Calculated results with some random noise added

When interstitial K atoms, q = +1 in GeO2 [P42/mnm] (rutile) is calculated with approximate HSE06, the activation energy for migration (along [0 0 1]) is 0.24 eV.

We ran approximate HSE06 on the -4 state of Al-site Be with an adjacent Al vacancy in AlN [P63mc] (wurtzite) (remark: The guest and the vacancy have formal charges of one sign, so they may repel, and be kept together only by the definition) and found that its migration enthalpy (within the (0 0 1) plane) is 2.21 eV.

When Mn_Ni + V_Ni complex in Ni [Fm-3m] (fcc) is calculated with approximate r2SCAN, the long-range migration barrier (in all three dimensions) is 1.16 eV.

When Ta on interstitial sites carrying total charge +2 in YOF (rhombohedral, unpaired electrons: 1) is calculated with approximate r2SCAN (remark: In r2SCAN the search met a form with two or more host atoms on other elements' sites, 2.2 eV under the path's top), the rate-limiting migration barrier (within the (0 0 1) plane) is 4.13 eV.

We ran approximate HSE06 on migration of interstitial phosphorus in Sc2O3 [Ia-3] (bixbyite, charge -1) and found that its migration barrier (in all three dimensions) is 1.18 eV.

When interstitial beryllium diffusion in La2O3 [P-3m1] (hexagonal, charge +2) is calculated with approximate HSE06 (remark: The lowest form's or the saddle's largest moves, in the smaller cell and then in HSE06, add up to over 0.8 Å, so HSE06's value is less sure), the migration barrier (within the (0 0 1) plane) is 0.81 eV.

When Sc_Cd with a neighbouring V_Cd in charge state -1 in CdTe (zinc-blende) is calculated with approximate HSE06, the migration barrier (in all three dimensions) is 1.27 eV.

When H atom at an interstitial site, q = +1 in TiO2 [I41/amd] (anatase) is calculated with approximate HSE06, the migration barrier (within the (0 0 1) plane) is 0.25 eV.

When mobile interstitial Pt with charge +2 in SiC (4H) is calculated with approximate HSE06, the hopping barrier for long-range diffusion (within the (0 0 1) plane) is 2.14 eV.

When N(O) diffusing via V(O) with charge -1 in Al2O3 [R-3c] (corundum) is calculated with approximate HSE06 (remark: At the highest saddle the closed shell isn't the lowest electronic state), the long-range migration barrier (in all three dimensions) is 4.97 eV.

We ran approximate HSE06 on interstitial P atoms with charge +1 in GaSb [F-43m] (zinc-blende) and found that its diffusion barrier (in all three dimensions) is 0.67 eV.